ML estimates for known or invented materials (not calculations).

## Ba2SnSbN (P4/mmm)
ML-r²SCAN results
absorption cross section per unit volume of a small sphere in water from 700 to 1350 nm: 5.38 μm²/μm³

## Ta2CSb2 (R-3m)
ML-r2SCAN+rVV10 results
absorption cross section per unit volume of a small sphere in water from 700 to 1350 nm: 4.46 μm²/μm³

## Hf3B5Bi (P-6m2)
ML-r²SCAN results
absorption cross section per unit volume of a small sphere in water from 700 to 1350 nm: 5.14 μm²/μm³

## AlB2C2 (Cm)
ML-r²SCAN results
absorption cross section per unit volume of a small sphere in water from 700 to 1350 nm: 17.7 μm²/μm³

## Ba4PdMgAl5 (P-6m2)
ML-r²SCAN results
absorption cross section per unit volume of a small sphere in water from 700 to 1350 nm: 6.46 μm²/μm³

## HfPd2Zn4 (P42/mnm)
ML-r²SCAN results
absorption cross section per unit volume of a small sphere in water from 700 to 1350 nm: 4.77 μm²/μm³

## ordered Pd2In0.5Ga0.5 (Cmcm)
ML-r²SCAN results
absorption cross section per unit volume of a small sphere in water from 700 to 1350 nm: 5.02 μm²/μm³

## Y2InCo2 (P4/mbm)
ML-r²SCAN results
absorption cross section per unit volume of a small sphere in water from 700 to 1350 nm: 4.91 μm²/μm³